crystal	symmetry	case	functional	remark	result
Mg2NiBa4Zn	P4/mmm	-	ML-r2SCAN	-	unscreened plasma frequency 3.15 eV
cadmium telluride/Hg0.4375Zn0.25Mg0.3125Se heterojunction, pseudomorphic on CdSe0.625Te0.375(110)	-	-	ML-HSE06+SOC	this method failed a lab check	ΔEv (CdTe relative to Hg0.4375Zn0.25Mg0.3125Se) 0.65 eV
AuAsO4	C2/c	Ge_As	ML-r2SCAN with HSE06 band edges	further charges may be stable	(0/-) defect level above the top of the valence band 1.43 eV
C14H12Cl2O2	P-1	-	ML-r2SCAN	without LO-TO splitting	highest Γ-point phonon frequency 3159 cm-1
Y2Si5	P21/m	(001)-oriented surface	ML-r2SCAN	-	ΔE_ads(CH3) at the r²SCAN level 0.22 eV
YTiSbO6	Cm	-	ML-r2SCANh	-	static k value 17.5
Gd6Cd3S8O4	Pc	-	ML-HSE06	-	optical dielectric constant 5.58
amorphous La60Ni25Al15 oxide	-	-	ML-r2SCAN+rVV10	a learned potential made the glass	E 84 GPa
Li2LaNb3B7	P21/c	-	ML-r2SCAN	-	predicted bandgap energy 0.00 eV
TcO7Cl2	Pnma	-	ML-r2SCAN+rVV10	-	ΔEf -0.53 eV atom⁻¹
single-layer tin monoxide/zirconium silicon selenide	-	-	ML-r2SCAN+rVV10	-	ideal work of separation (unrelaxed) 0.34 J m-2
amorphous Al50Ge30Na16Ti4 oxide	-	-	ML-r2SCAN with HSE06's shift	a learned potential made the glass; this method failed a lab check	predicted Tauc bandgap Eg 4.70 eV
amorphous 72.6SiO2·27.4Ta2O5	-	-	ML-HSE06	a learned potential made the glass	predicted band gap Eg including band-tail states 5.15 eV
Ga0.3125Al0.6875As/In0.1875Al0.8125As0.3125P0.6875 heterojunction, pseudomorphic on GaP(001)	-	-	ML-HSE06+SOC	this method failed a lab check	ΔEc (In0.1875Al0.8125As0.3125P0.6875 relative to Al0.6875Ga0.3125As) -0.19 eV
CaTaO2N	Pmc21	(111)-oriented surface	ML-RPBE	-	nitrogen adsorption energy calculated with the RPBE functional 1.32 eV
BiSc0.25Al0.75O3/sodium antimonate heterojunction, pseudomorphic on AgNbO3(001)	-	-	an ML model of a dielectric-dependent hybrid+SOC	this method failed a lab check	ΔEc (NaSbO3 relative to BiAl0.75Sc0.25O3) -1.31 eV